Machine-learning estimates, not calculations

estimated r2SCAN+rVV10 run on PbI2 (0001) [4H polytype] with a CaTiO3 (010) overlayer finished: work of separation = 0.32 J/m²
estimated r2SCAN+rVV10 run on Ga (001) with an ErMg (100) overlayer finished: work of separation = 2.87 J/m²
estimated r2SCAN+rVV10 run on ScB2 (0001) with a Nb (100) overlayer finished: work of separation = 7.07 J/m²
estimated r2SCAN+rVV10 run on Ag3Sn (100) with a Pd3Te2 (110) overlayer finished: work of separation = 1.6 J/m²
estimated r2SCAN+rVV10 run on Hf3AlN (001) with an YSe (100) overlayer finished: work of separation = 1.47 J/m²
estimated r2SCAN+rVV10 run on Nb21S8 (110) with a Cr2AlC (0001) overlayer finished: work of separation = 4.51 J/m²
estimated r2SCAN+rVV10 run on AlInN2 (110) [wurtzite (10-10)] with a Pt (100) overlayer (remark: this method failed a lab check: work of separation) finished: work of separation = 2.91 J/m²
estimated r2SCAN+rVV10 run on CdBr2 (0001) with a CuAu (110) overlayer (remark: this method failed a lab check: work of separation) finished: work of separation = 0.37 J/m²
estimated r2SCAN+rVV10 run on Pm-3m FeRh(110) on I4/mmm XeF2(101) (remark: this method failed a lab check: work of separation) finished: work of separation = 3.04 J/m²
estimated r2SCAN+rVV10 run on AgGaTe2 (110) with a LaCu2 (10-10) overlayer (remark: this method failed a lab check: work of separation) finished: work of separation = 1.63 J/m²
estimated r2SCAN+rVV10 run on Rh(001) on YSi(111) (CrB structure) (remark: this method has passed no lab check, and failed one on pairs that react) finished: work of separation = 4.05 J/m²
estimated r2SCAN+rVV10 run on Ag3PO4 (110) with a monoclinic BiVO4 (010) overlayer finished: work of separation = 0.66 J/m²